Machine-learning estimates, not calculations

crystal, theory, remark, result
P-3m1 Zr5Te6(10-11) on Fm-3m Ag(110), ML-predicted r²SCAN+rVV10, -, separation work 1.04 J m-2
cubic VRh3(100)/cubic MgAg(110) stack, ML-predicted r²SCAN+rVV10, -, separation work 3.5 J m-2
cubic Na(111)/rhombohedral B6P(0001) stack, ML-predicted r²SCAN+rVV10, this method failed a lab check: work of separation, separation work 1.5 J m-2
Pbcn Mo2C(010) on Fm-3m ScSe(100), ML-predicted r²SCAN+rVV10, -, separation work 2.31 J m-2
hexagonal NbGe2(10-10)/cubic HfRu(100) stack, ML-predicted r²SCAN+rVV10, -, separation work 4.09 J m-2
Pm-3m LaSn3(110) on P41212 SiO2(100), ML-predicted r²SCAN+rVV10, this method failed a lab check: work of separation, separation work 2.54 J m-2
cubic Ir(110)/cubic FeNi3(110) stack, ML-predicted r²SCAN+rVV10, -, separation work 4.91 J m-2
hexagonal SrPd5(11-21)/hexagonal ThIr5(0001) stack, ML-predicted r²SCAN+rVV10, -, separation work 4.04 J m-2
hexagonal MgB2(10-11)/tetragonal AlInAs2(001) [zincblende (100)] stack, ML-predicted r²SCAN+rVV10, this method failed a lab check: work of separation, separation work 1.19 J m-2
tetragonal ZrO2(101)/rhombohedral IrF3(10-14) stack, ML-predicted r²SCAN+rVV10, -, separation work 2.53 J m-2
Pm-3m Ni3Si(100) on P4/nmm BaHI(001), ML-predicted r²SCAN+rVV10, this method failed a lab check: work of separation, separation work 0.92 J m-2
Pm-3m SrTl(100) on Fm-3m Mg2Sn(111), ML-predicted r²SCAN+rVV10, this method failed a lab check: work of separation, separation work 1.15 J m-2
Ta2O5(100) (B-type pentoxide type) covered by Ba(110), ML-predicted r²SCAN+rVV10, this method failed a lab check: a work of adhesion's change between two substrates, ideal work of separation (W_sep) 1.27 J m-2
cubic Pb(111)/cubic ZrCoBi(110) stack, ML-predicted r²SCAN+rVV10, this method failed a lab check: work of separation, separation work 1.53 J m-2
cubic VH2(110)/cubic BN(110) stack, ML-predicted r²SCAN+rVV10, this method failed a lab check: work of separation, separation work 1.67 J m-2
trigonal Ti2O(0001)/hexagonal Ru(10-11) stack, ML-predicted r²SCAN+rVV10, -, separation work 6.47 J m-2
hexagonal MoC(10-10)/rhombohedral MgB9N(0001) stack, ML-predicted r²SCAN+rVV10, this method failed a lab check: work of separation, separation work 4.6 J m-2
trigonal PtSe2(0001)/orthorhombic Cu3Sn(100) stack, ML-predicted r²SCAN+rVV10, -, separation work 0.73 J m-2
Pm-3m YZn(100) on Pnma Ca2Si(011), ML-predicted r²SCAN+rVV10, this method failed a lab check: work of separation, separation work 1.64 J m-2
tetragonal TiAl(001)/orthorhombic OsP2(101) stack, ML-predicted r²SCAN+rVV10, this method failed a lab check: work of separation, separation work 4.76 J m-2
tetragonal Ta2Si(101)/cubic Mo3Ge(100) stack, ML-predicted r²SCAN+rVV10, -, separation work 4.89 J m-2
cubic Ba3SnO(100)/hexagonal Ti2AlN(0001) stack, ML-predicted r²SCAN+rVV10, -, separation work 2.09 J m-2
hexagonal CuScO2(11-20)/tetragonal Ag2ZnSnS4(001) stack, ML-predicted r²SCAN+rVV10, -, separation work 0.79 J m-2
Mo(110) on MoN(10−10) (δ-MoN structure), ML-predicted r²SCAN+rVV10, "this method has passed no lab check, and failed one on pairs that react", ideal work of separation (W_sep) 4 J m-2
hexagonal Zr5Ge3(0001)/tetragonal CoPt(001) stack, ML-predicted r²SCAN+rVV10, -, separation work 4 J m-2
Ga2O3(11−20) (corundum structure) covered by Ag(001), ML-predicted r²SCAN+rVV10, this method failed a lab check: a work of adhesion's change between two substrates, ideal work of separation (W_sep) 1.09 J m-2
trigonal PtTe2(0001)/orthorhombic Ba2ZnBi2(011) stack, ML-predicted r²SCAN+rVV10, this method failed a lab check: work of separation, separation work 0.7 J m-2
orthorhombic SrRuO3(010)/cubic NdZn(100) stack, ML-predicted r²SCAN+rVV10, -, separation work 4.84 J m-2
orthorhombic AlInN2(100) [wurtzite (11-20)]/monoclinic Gd3BiO3(100) stack, ML-predicted r²SCAN+rVV10, -, separation work 1.96 J m-2
hexagonal NbN(10-10)/hexagonal CdS(10-10) stack, ML-predicted r²SCAN+rVV10, this method failed a lab check: work of separation, separation work 0.53 J m-2
orthorhombic Mo2C(101)/orthorhombic TlF3(010) stack, ML-predicted r²SCAN+rVV10, this method failed a lab check: work of separation, separation work 4.4 J m-2
orthorhombic GeSe(100)/cubic SrTe(100) stack, ML-predicted r²SCAN+rVV10, -, separation work 0.45 J m-2